These calculated values have been blurred a little, so none is exact.

Our approximate HSE06 estimate of the Eb (neutral pair from neutral constituents, positive = bound) for the Hf_In–V_Ga pair in IGZO (InGaZnO4) (#10, modeled as an ordered alloy) (remark: Hf_In–v_Ga can rearrange into a lower defect; the host may rearrange around v_Ga(0); v_Ga can rearrange into a lower defect) is 1.78 eV.
Next is the N_O–Si_Y pair in cubic yttrium oxide, where approximate HSE06 puts the metastable (-1/0) defect level below the bottom of the conduction band at about 0.5 eV.
At the approximate r²SCAN level, the segregation energy from bulk Si for Sn in place of Ge or Si at the interface of Si0.5Ge0.5 on Si(111) (1.95×10¹⁴ per cm²) (remark: the alloy is an ordered stand-in) is 0.0 eV.
In this work, the VBO (SiSe2 − ZnTe) for a film of SiSe2 (010) on ZnTe (110) at the approximate r2SCAN+rVV10 with HSE06 band edges level is about -1.10 eV.
If approximate r2SCAN+rVV10 is used for the NiAs (10-10)/cubic CdSe (110) interface (remark: this method failed a lab check: work of separation), the resulting separation work is 0.1 J/m^2.
Within the approximate r²SCAN approximation, the segregation energy from bulk Si for Li as an interstitial at the interface of Ge on Si(001) (0.84×10¹⁴ per cm²) takes the value about 0.0 eV.
